Q: What does ML-DFT (r2SCAN) give for tetragonal LuAgOSe [#129]?
A: The effective mass of electrons is 0.254 m0.

Task: estimate the ML-DFT (r2SCAN) result for rhombohedral BaLa3(BO3)4 [#155].
Answer: predicted band gap 0.00 eV

Q: What does ML-r2SCAN+rVV10 give for cubic Rb3Sb (110) [#225]?
A: The surface energy γ is 0.33 J/m².

Q: What does ML-DFT (r2SCAN) give for hexagonal SrAu6Ga4 [#187]?
A: The formation enthalpy is -0.38 eV atom⁻¹.

Q: What does ML-DFT (r2SCAN) give for a Va_O^{×} center in monoclinic Sr3CuO6 [#10] (O-rich)?
A: The ΔEf is 0.06 eV.

Task: estimate the ML-DFT (r2SCAN) result for monoclinic CaAlSiN3 [#4].
Answer: effective mass of electrons 1.11 m0

Task: estimate the ML model of the study of adsorption in HSE06+D4 (starting from r2SCAN's structures) result for monoclinic Mg3(AsO4)2 (011) [#14].
Answer: adsorption energy E_ads of OH calculated using HSE06 with the D4 dispersion correction 1.99 eV

Q: What does ML-DFT (r2SCAN) give for a neutral S vacancy in Mg2Cd3Hg5Se4S6 [P21] (S-rich)?
A: The ΔEf is 1.75 eV.

Q: What does ML-DFT (r2SCAN) give for the (10-10) surface of VCrGaC [P-3m1]?
A: The surface energy γ is 1.90 J/m².

Q: What does ML-HSE06 + spin-orbit coupling give for Al0.3125Ga0.6875P/In0.125Ga0.875P on GaAs(001) (remark: this method failed a lab check)?
A: The VBM of the first layer relative to the second layer is -0.14 eV.

Task: estimate the ML-RPBE result for cubic CaLaAgSn (100) [#216].
Answer: Ead of S using RPBE -2.77 eV

Task: estimate the ML-DFT (r2SCAN) result for triclinic La7Gd2SiBO17 [#2] (at 300 K).
Answer: lattice contribution to thermal conductivity in the isotopically pure limit 1.98 W m-1 K-1

Q: What does ML-r2SCAN+U give for Y2MgTcO6 [R-3]?
A: The mh* is 3.7 m0.

Task: estimate the ML model of the study of a defect (r2SCAN+rVV10, against HSE06's band edges) result for a H_i center in cubic RhAsTe [#198] (remark: further charges may be stable).
Answer: ΔEf of the defect at midgap under optimal growth conditions for its formation 1.39 eV

Task: estimate the ML-r2SCAN on a learned potential's paths result for interstitial Am diffusion in monoclinic BiAm3O3 [#12] (path: the easiest).
Answer: activation barrier for hopping 1.25 eV

Q: What does ML-DFT (r2SCAN) give for monoclinic TlHgAsS3 [#9]?
A: The static dielectric constant κ is 21.0.